The numbers that follow are not calculations or measurements: all are machine-learned estimates of what the specified method would give. Some random noise has been added.

We report the ML-predicted HSE06 binding energy of the complex for neutral pair from neutral constituents (positive means attraction) for a pair made of a Sn-on-Si substitution and an interstitial S atom in 3C-silicon carbide (#216) as about 0.83 eV.
Within ML-predicted HSE06, the binding energy (positive if they attract) (between neutral defects) for Cd on Al's site next to interstitial H in wurtzite AlN (P63mc) comes to 4.86 eV.
[ML-predicted HSE06] The binding energy (separated minus paired, all defects neutral) for the Ag adatom directly beside substitutional P on the S site in MoS$_{2}$ monolayer is 2.61 eV.
Our ML-predicted HSE06 estimate of the complex binding energy (neutral pair from neutral constituents, energy cost of separating the pair) for the complex formed by Bi replacing N and As replacing N in h-BN is 0.5 eV.
ML-predicted HSE06 binding energy of the complex (neutral pair from neutral constituents, > 0 is attractive) for the (Wᵢ–Nᵢ) defect complex in zinc-blende aluminium arsenide: 1.83 eV.
[ML-predicted HSE06] The binding energy of the complex for neutral pair from neutral constituents (positive means attraction) for the Li_Ga–V_Ga complex in gallium antimonide is about 0.7 eV.
When the Sr–Ni complex (Sr_Si–Ni_Si) in zircon (ZrSiO4) is treated with ML-predicted HSE06, the pair binding energy (neutral pair from neutral constituents, positive if bound) is about 0.48 eV.
